Machine-learning estimates for materials that may not exist (not simulated directly):

monoclinic Al13 Ga4 Pt7 Sc7 (Cm, no. 8) by ML-DFT-r2SCAN -> L* 78.0
Ba3Pd4Zn7 (C2/m) by ML-DFT-r2SCAN -> absorptive part of the interband relative permittivity at 1 eV 34.8
tetragonal Au2 Fe1 Pd4 Sc2 Si1 (P4/mbm, no. 127) by ML-DFT-r2SCAN -> density of states at the Fermi level 0.477 per eV per atom
Ca2Al7SiPd3 (Pnma) by ML-DFT-r2SCAN -> Young modulus 124 GPa